# Neural-network predictions for real and hypothetical materials

| Formula | Method | Remark | Result |
|---|---|---|---|
| interface of Ga0.1875In0.8125P with ZnSe (substrate: In0.5625Ga0.4375P(110)) | ML-HSE06 + spin-orbit coupling | this method failed a lab check | valence-band offset (In0.8125Ga0.1875P minus ZnSe) 0.59 eV |
| interface of GaP0.125As0.875 with Ga0.6875In0.3125P (substrate: AlAs0.1875P0.8125(001)) | ML-HSE06 + spin-orbit coupling | this method failed a lab check | valence-band offset (GaAs0.875P0.125 minus In0.3125Ga0.6875P) 0.47 eV |
| interface of In0.1875Al0.1875Ga0.625N with Ga0.4375Al0.5625N (substrate: GaN(10−10)) | ML-HSE06 + spin-orbit coupling | this method failed a lab check | valence-band offset (In0.1875Al0.1875Ga0.625N minus Al0.5625Ga0.4375N) 0.35 eV |
| interface of GaSb0.8125As0.1875 with In0.125Al0.0625Ga0.8125As (substrate: GaAs(001)) | ML-HSE06 + spin-orbit coupling | this method failed a lab check | valence-band offset (GaAs0.1875Sb0.8125 minus In0.125Al0.0625Ga0.8125As) 0.97 eV |
| interface of Al0.6875In0.3125N with ZnO (substrate: In0.125Ga0.875N(0001)) | ML-HSE06 + spin-orbit coupling | this method failed a lab check | valence-band offset (In0.3125Al0.6875N minus ZnO) -0.12 eV |
| interface of AlSb0.875As0.125 with Al0.9375In0.0625Sb (substrate: GaSb(110)) | ML-HSE06 + spin-orbit coupling | this method failed a lab check | valence-band offset (AlAs0.125Sb0.875 minus In0.0625Al0.9375Sb) -0.16 eV |
| interface of Ge0.28125Si0.71875 with Ga0.75Al0.25As (substrate: Ge(110)) | ML-HSE06 + spin-orbit coupling | this method failed a lab check | valence-band offset (Si0.71875Ge0.28125 minus Al0.25Ga0.75As) 0.26 eV |
| interface of Ga0.5In0.5As with InP0.8125As0.1875 (substrate: GaAs(001)) | ML-HSE06 + spin-orbit coupling | this method failed a lab check | valence-band offset (In0.5Ga0.5As minus InAs0.1875P0.8125) 0.32 eV |
| interface of InP0.4375As0.5625 with In0.6875Al0.3125As0.375Sb0.625 (substrate: InP(001)) | ML-HSE06 + spin-orbit coupling | this method failed a lab check | valence-band offset (InAs0.5625P0.4375 minus In0.6875Al0.3125As0.375Sb0.625) -0.74 eV |
| interface of Si0.71875Ge0.25Sn0.03125 with Ge0.6875Si0.3125 (substrate: GaAs(110)) | ML-HSE06 + spin-orbit coupling | this method failed a lab check | valence-band offset (Si0.71875Ge0.25Sn0.03125 minus Si0.3125Ge0.6875) -0.20 eV |
| Zn0.4375Mg0.5625Te/CdS0.3125Te0.6875 on CdTe(110) | ML-HSE06 + spin-orbit coupling | this method failed a lab check | valence-band offset (Zn0.4375Mg0.5625Te minus CdS0.3125Te0.6875) -0.17 eV |
| interface of Sn0.125Ge0.875 with Ga0.6875Al0.3125P (substrate: GaAs(001)) | ML-HSE06 + spin-orbit coupling | this method failed a lab check | valence-band offset (Ge0.875Sn0.125 minus Al0.3125Ga0.6875P) 1.30 eV |
| interface of Al0.4375In0.5625P with AlAs (substrate: GaAs(001)) | ML-HSE06 + spin-orbit coupling | this method failed a lab check | valence-band offset (In0.5625Al0.4375P minus AlAs) -0.15 eV |
| Cd0.1875Mg0.8125S/AlAs0.875P0.125 on Cd0.375Mg0.625S(001) | ML-HSE06 + spin-orbit coupling | this method failed a lab check | valence-band offset (Cd0.1875Mg0.8125S minus AlAs0.875P0.125) -1.84 eV |
| interface of Cd0.625Zn0.375Se with Cd0.75Zn0.25S (substrate: InP(001)) | ML-HSE06 + spin-orbit coupling | this method failed a lab check | valence-band offset (Zn0.375Cd0.625Se minus Zn0.25Cd0.75S) 0.50 eV |
| interface of Cd0.4375Zn0.5625Se with CdS (substrate: GaAs(001)) | ML-HSE06 + spin-orbit coupling | this method failed a lab check | valence-band offset (Zn0.5625Cd0.4375Se minus CdS) 0.64 eV |
| Si0.03125Ge0.96875/Si0.4375Ge0.5625 on Si0.75Ge0.25(001) | ML-HSE06 + spin-orbit coupling | this method failed a lab check | valence-band offset (Si0.03125Ge0.96875 minus Si0.4375Ge0.5625) 0.43 eV |
| interface of Al0.75In0.25As0.8125Sb0.1875 with Al0.75In0.25As (substrate: AlP(001)) | ML-HSE06 + spin-orbit coupling | this method failed a lab check | valence-band offset (Al0.75In0.25As0.8125Sb0.1875 minus In0.25Al0.75As) 0.40 eV |
| interface of Ga0.5In0.5P with In0.0625Al0.9375As0.375Sb0.625 (substrate: GaSb(001)) | ML-HSE06 + spin-orbit coupling | this method failed a lab check | valence-band offset (In0.5Ga0.5P minus In0.0625Al0.9375As0.375Sb0.625) -0.13 eV |
| interface of Cd0.5Zn0.5Se with Ge0.875Si0.125 (substrate: Si0.375Ge0.625(001)) | ML-HSE06 + spin-orbit coupling | this method failed a lab check | valence-band offset (Zn0.5Cd0.5Se minus Si0.125Ge0.875) -1.21 eV |
| interface of GaAs with Ga0.5In0.5As (substrate: AlP(110)) | ML-HSE06 + spin-orbit coupling | this method failed a lab check | valence-band offset (GaAs minus In0.5Ga0.5As) -0.22 eV |
| interface of GaSb with In0.0625Al0.4375Ga0.5Sb (substrate: InP(001)) | ML-HSE06 + spin-orbit coupling | this method failed a lab check | valence-band offset (GaSb minus In0.0625Al0.4375Ga0.5Sb) 0.17 eV |
| interface of Cd0.8125Zn0.1875Se with Ga0.125In0.875As (substrate: InP(001)) | ML-HSE06 + spin-orbit coupling | this method failed a lab check | valence-band offset (Zn0.1875Cd0.8125Se minus In0.875Ga0.125As) -0.84 eV |
| interface of Ga0.9375Al0.0625Sb with InAs0.3125P0.4375Sb0.25 (substrate: AlSb(110)) | ML-HSE06 + spin-orbit coupling | this method failed a lab check | valence-band offset (Al0.0625Ga0.9375Sb minus InAs0.3125P0.4375Sb0.25) 0.46 eV |
| interface of In0.5625Ga0.4375As0.875P0.125 with AlSb (substrate: GaSb(001)) | ML-HSE06 + spin-orbit coupling | this method failed a lab check | valence-band offset (In0.5625Ga0.4375As0.875P0.125 minus AlSb) -0.06 eV |
| GaAs0.5Sb0.5/GaAs0.6875P0.3125 on In0.1875Ga0.8125As(001) | ML-HSE06 + spin-orbit coupling | this method failed a lab check | valence-band offset (GaAs0.5Sb0.5 minus GaAs0.6875P0.3125) 0.56 eV |
| In0.5Ga0.5As/In0.5625Al0.4375As on InP(110) | ML-HSE06 + spin-orbit coupling | this method failed a lab check | valence-band offset (In0.5Ga0.5As minus In0.5625Al0.4375As) 0.22 eV |
| In0.625Al0.375As/InSb on In0.5Ga0.5P0.5Sb0.5(001) | ML-HSE06 + spin-orbit coupling | this method failed a lab check | valence-band offset (In0.625Al0.375As minus InSb) -1.19 eV |
| interface of Ga0.5In0.5As with Ga0.8125In0.1875P (substrate: Al0.75Ga0.25As(001)) | ML-HSE06 + spin-orbit coupling | this method failed a lab check | valence-band offset (In0.5Ga0.5As minus In0.1875Ga0.8125P) 0.52 eV |
| interface of In0.3125Al0.6875As0.4375Sb0.5625 with In0.25Al0.75As0.625Sb0.375 (substrate: InAs(001)) | ML-HSE06 + spin-orbit coupling | this method failed a lab check | valence-band offset (In0.3125Al0.6875As0.4375Sb0.5625 minus In0.25Al0.75As0.625Sb0.375) 0.06 eV |
| In0.3125Al0.6875N/In0.0625Al0.9375N on GaN(10−10) | ML-HSE06 + spin-orbit coupling | this method failed a lab check | valence-band offset (In0.3125Al0.6875N minus In0.0625Al0.9375N) 0.44 eV |
| interface of Hg0.25Cd0.75Se0.0625Te0.9375 with CdTe0.75S0.25 (substrate: Cd0.4375Mg0.5625Te(001)) | ML-HSE06 + spin-orbit coupling | this method failed a lab check | valence-band offset (Hg0.25Cd0.75Se0.0625Te0.9375 minus CdS0.25Te0.75) 0.20 eV |